Machine-learning estimates, not calculations

| Crystal | Space group | Case | Method | Remark | Thermodynamic +1/-1 level above the valence band [eV] |
|---|---|---|---|---|---|
| HfO2 | Pca21 | nearest-neighbor pair of S on the O site and a F atom occupying an O site | surrogate HSE06 | shallow levels aren't counted | 5.39 |